Crystal, Space group, Theory, Result
LiAcHf2BiN13, P6_3/m, ML-r2SCAN+SOC, CB spin splitting 0.0 meV
ScCo2As2, I4/mmm, ML-DFT-r2SCAN, maximum magnetic moment on an individual atom 0.99 μ_B